orthorhombic Mn₁₃Fe₃ in Fdd2, orthorhombic
functional: ML-r²SCAN
second-order elastic constant C66: 76.6 GPa

tetragonal CsFe₂Bi₂ in I4/mmm, tetragonal
functional: ML-r²SCAN
second-order elastic constant C66: 18.0 GPa